The following values are all machine-learning estimates of the named functional's results, rather than calculations or measurements. Some random noise has been added.

The short answer is that the surrogate HSE06 hybrid DFT pair binding energy for neutral pair from neutral constituents (energy cost of separating the pair) for Ca on Zn's site next to N on S's site in zinc-blende ZnS (F-43m) is 1.8 eV.
With exchange and correlation described by surrogate HSE06 hybrid DFT, the binding energy (positive if they attract) (between neutral defects) for Hf on In's site next to interstitial Pt in bixbyite In2O3 (Ia-3) is 0.41 eV.
With exchange and correlation described by surrogate HSE06 hybrid DFT, the total complex binding energy (summed formation energies of the neutral constituents minus that of the neutral cluster) for the dopant-decorated vacancy CSnV in diamond-cubic Ge (Fd-3m) is 0.9 eV.
For a single antimony atom replacing Ge at the boundary between Ge (111) and a film of Ag (remark: an idealized interface), the surrogate r2SCAN meta-GGA segregation energy is -1.03 eV.
At the surrogate HSE06 hybrid DFT level, the binding energy for neutral pair from neutral constituents (energy released on pairing) for a Ni_Al-F_i pair in theta-Al2O3 is about 1.5 eV.
We consider a pair made of germanium-site niobium and a hafnium interstitial defect (Nb_Ge–Hfᵢ) in zinc-blende Si₀.₅Ge₀.₅ (atomically ordered alloy), for which the surrogate HSE06 hybrid DFT association energy for neutral pair from neutral constituents (energy cost of separating the pair) is 1.4 eV.
Within the surrogate r²SCAN+rVV10 approximation, the work of separation for Au (001) bonded to CaMoO4 (001) (scheelite type) with fluorine at an areal density of 2.8 nm^-2 in between (remark: this method failed a lab check: a work of adhesion's change between two substrates) takes the value 1.0 J/m2.
We consider substitutional germanium located at the Si (110)/NbGe2 boundary (remark: an idealized interface), for which the surrogate r2SCAN meta-GGA best-site segregation energy is about -0.04 eV.
